Neural-network predictions for real and hypothetical materials:

We ran ML-r²SCAN+rVV10 on the (112) facet of Be3GeP2Te2 in P-4m2, No. 115 and found that its surface energy γ is 0.88 J m⁻².